Estimates, from a fitted model

Columns: ML-estimated atomic volume [Å³]; ML-estimated Young's modulus [GPa]
Li5Cu3I2Cl6: 22.3 26.8
NaGa: 21.8 38.1
ZnMgRh2: 14.15 185
V2CoTeSe7: 22.3 43.1
MoH2: 7.04 208
Eu0.15Sr0.85IrAl2: 20.4 108
CClF3S: 17.81 10.2
Na4B3SbF18: 13.28 23.9
Zr3Ni2Si: 16.68 183
NdCo3N [Pm-3m]: 12.70 170
HFeMo2Se6: 20.2 55
PrB2BrO4: 13.83 95
LiAlBr3: 27.0 18.5
YbInGeO5 [Pbca]: 12.81 163
Cd3AsSe4Cl: 26.2 37.6
ReHO4 [I4_1/a]: 13.31 27.4